formula	space group	system	method	remark	result
MoNi4–Ge(100) interface	-	-	ML-r2SCAN	-	interface energy 0.4 J/m²
amorphous Ni64Al30Y6 oxide	-	-	ML-r2SCAN	a learned potential made the glass	static dielectric constant 12
rhombohedral Ni3Al2Sb2	R-3m	-	ML-r2SCAN	-	plasma frequency 4.5 eV
Hg3Ga2Se6	Cm	-	ML-r2SCAN+rVV10	-	hole mass 0.7 m_e
cubic Cs2PbBr6	Fm-3m	(110) face	ML-r2SCAN+rVV10	-	surface energy 0.2 J/m²
CaNiIn	Pnma	-	ML-PBEsol	-	estimated band gap 0.0 eV
junction between AlP1−xSbx (x = 0.1875) and AlP1−xSbx (x = 0.3125) (substrate: InAs0.5625P0.4375(001))	-	-	ML-HSE06 with spin–orbit coupling	this method failed a lab check	electron barrier from the first layer into the second 0.1 eV
monoclinic ZrTa5N5	C2/m	(010) face	an ML model of the study of adsorption in HSE06 (starting from r2SCAN's structures)	-	adsorption energy of CO by HSE06 -2.6 eV
NdInS2	P63/mmc	-	ML-r2SCAN	-	static permittivity 40
tetragonal Ni3Pd2Cu	P4/mmm	-	ML-r2SCAN	-	plasma energy in r2SCAN 6.0 eV
hexagonal Sc4SbS3	P63/mmc	(10-13) face	ML-r2SCAN+rVV10	-	surface energy 1.1 J/m²
melt-quenched amorphous Se-Ga-Si (16 at.% Ga and 15 at.% Si, balance Se)	-	-	ML-r2SCAN+D3	a learned potential made the glass	estimated gap without tail states 1.8 eV